Estimates for ideal, clean interfaces

We ran ML-r2SCAN+rVV10 on a BaBiO3(111) [C2/m]/LiI(110) [Fm-3m] junction and found that its work of interfacial separation is 0.74 J/m^2.
We ran ML-r2SCAN+rVV10 on Fm-3m MnS(100) on R-3m NaRhO2(0001) and found that its work of interfacial separation is 0.72 J/m^2.
When a ZnAl2Te4(100) [I-4]/PtP2(100) [Pa-3] junction is calculated with ML-r2SCAN+rVV10, the work of interfacial separation is 0.69 J/m^2.
When Pca21 HfO2(110) on P-43m Cu3NbSe4(110) is calculated with ML-r2SCAN+rVV10, the work of interfacial separation is 0.87 J/m^2.
We ran ML-r2SCAN+rVV10 on a Nb3Al2C(100) [P4132]/ZrGeO4(001) [I41/a] junction (remark: this method failed a lab check: work of separation) and found that its work of interfacial separation is 2.23 J/m^2.
When a NdSe(100) [Fm-3m]/Tm(0001) [P63/mmc] junction is calculated with ML-r2SCAN+rVV10, the work of interfacial separation is 1.68 J/m^2.
We ran ML-r2SCAN+rVV10 on a NbGe2(10-10) [P6222]/Sr2Ta2O7(010) [Cmcm] junction (remark: this method failed a lab check: work of separation) and found that its work of interfacial separation is 1.08 J/m^2.
We ran ML-r2SCAN+rVV10 on a Ta2Si(211) [I4/mcm]/HgCdO2(11-1) [C2/m] junction (remark: this method failed a lab check: work of separation) and found that its work of interfacial separation is 2.93 J/m^2.
When a ScSe(100) [Fm-3m]/SrTiO3(100) [Pm-3m] junction is calculated with ML-r2SCAN+rVV10 (remark: this method failed a lab check: work of separation), the work of interfacial separation is 1.99 J/m^2.
When a NiMnSb(110) [F-43m]/Ba2NF(10-14) [R-3m] junction is calculated with ML-r2SCAN+rVV10 (remark: this method failed a lab check: work of separation), the work of interfacial separation is 1.32 J/m^2.
We ran ML-r2SCAN+rVV10 on a Zr3Al3C5(0001) [P63/mmc]/Nd2O2Se(0001) [P-3m1] junction (remark: this method failed a lab check: work of separation) and found that its work of interfacial separation is 1.62 J/m^2.
We ran ML-r2SCAN+rVV10 on a NbAu2(10-10) [P6/mmm]/NdCd(100) [Pm-3m] junction and found that its work of interfacial separation is 3.58 J/m^2.